Machine-learning estimates, not calculations

When a N–Br defect pair (N_O–Br_O) in bixbyite In₂O₃ (Ia-3) is calculated with ML-predicted HSE, the binding energy (positive if they attract) (Br_O(+1) + N_O(0) → Br_O–N_O(+1)) is 0.2 eV.